Machine-learning estimates, not calculations

the tetragonal FeNi(001)/L12 Ni$_{3}$Si(111) interface was studied in ML-predicted r2SCAN+rVV10, where its work of separation equals 4.4 J/m².